Estimates from a network trained on simulations for possibly hypothetical materials

ML-r²SCAN with HSE06 band edges gives Ta on W's site in WO3 in Pbcn (in the growth that favours it most) (remark: further charges may be stable) a formation energy with Fermi level in mid gap of 0.94 eV.
ML-r2SCAN meta-GGA predicts that crystalline Al3ZrN4 on an amorphous Al2O3 substrate (remark: a learned potential made the glass; this method failed a lab check) has an effective work function of 3.22 eV.
ML-r2SCAN meta-GGA gives AlFe5SiSb in Pmm2 a formation energy of -0.06 eV per atom.
ML-r²SCAN with HSE06 band edges predicts that v(Te) in Au10Te4S13 in Cm (defect formation energy minimized over growth conditions) (remark: further charges may be stable) has a formation energy with Fermi level in mid gap of 1.07 eV.
ML-r2SCAN meta-GGA predicts that ErTiSbO6 in P312 (at 300 K) has an isotopically pure lattice thermal conductivity of 8.1 W/(m K).
ML-HSE06 with spin–orbit coupling predicts that Zn0.8125Cd0.1875S0.4375Se0.5625/Al0.4375Ga0.5625As on In0.1875Ga0.8125As(001) (remark: this method failed a lab check) has an electron barrier from the first layer into the second of 0.41 eV.
ML-r2SCAN meta-GGA predicts that non-crystalline Sr0.65Ta0.22Si0.13O1.46 (remark: a learned potential made the glass) has a predicted gap with tail states of 3.84 eV.
ML-r2SCAN meta-GGA gives MgCuAu2 in P4/mmm a plasma frequency of 8.35 eV.
ML-r²SCAN+rVV10 gives C49 ZrSi2 (021) covered by marcasite-type NiSb2 (101) (remark: this method failed a lab check) a work of separation of 1.66 J/m².
ML-r2SCAN meta-GGA gives Lu12RuTa3O28 in C2 a static dielectric constant of 21.1.
ML-HSE06 with spin–orbit coupling gives AlAs0.9375P0.0625/ZnS0.375Se0.625 on GaAs(001) (remark: this method failed a lab check) an electron barrier from the first layer into the second of -0.10 eV.
an ML model of a dielectric-dependent hybrid with spin–orbit coupling predicts that the SrZrxSn1−xO3 (x = 0.25)/LaxY1−xLuO3 (x = 0.5) heterojunction on a (001) PrScO3 substrate (remark: this method failed a lab check) has a hole barrier from the first layer into the second of -1.20 eV.
an ML model of the study of adsorption in HSE06 (starting from r²SCAN's structures) gives the (100) face of CdCu3Ru4O12 in Im-3 an adsorption energy of H by HSE06 of -1.12 eV.
ML-r²SCAN+rVV10 with HSE06 band edges gives rhombohedral Bi4Se3 (0001) deposited on cubic NaCl (100) (remark: this method failed a lab check) an electron barrier of 3.49 eV.
ML-r²SCAN+rVV10 with HSE06 band edges gives monoclinic NbTe2 (20-1) deposited on trigonal La2O3 (01-11) (remark: this method failed a lab check) an electron barrier of 3.89 eV.
ML-HSE06 hybrid DFT gives Li on Zn's site in SrZn2P2 in P-3m1 (remark: further charges may be stable) a transition level above valence band (0/-1) of 0.01 eV.